These calculated values have been blurred a little, so none is exact

With approximate HSE06, we obtain for the (N_i–N_i) defect complex in 4H-silicon carbide (No. 186) (remark: N_i can rearrange into a lower defect) a binding energy (positive if they attract) (N_i(0) + N_i(0) → N_i–N_i(0)) of 2.35 eV.
With approximate HSE06, we obtain for the (F_O–F_O) defect complex in rhombohedral lanthanum aluminum oxide (No. 167) a binding energy (positive if they attract) (F_O(+1) + F_O(+1) → F_O–F_O(+2)) of -0.33 eV.
With approximate HSE06, we obtain for Sc on Ti's site next to Sc on Ti's site in tetragonal SrTiO3 (I4/mcm) (remark: sensitive to the host's soft mode; the perfect host can distort, which the reference lacks) a binding energy (positive if they attract) (Sc_Ti(-1) + Sc_Ti(-1) + 2 h⁺ → Sc_Ti–Sc_Ti(0)) of 0.48 eV.
With approximate HSE06, we obtain for the (Zr_In–Mo_In) defect complex in cubic indium sesquioxide a binding energy (positive if they attract) (Mo_In(+3) + Zr_In(+1) → Mo_In–Zr_In(+4)) of -0.99 eV.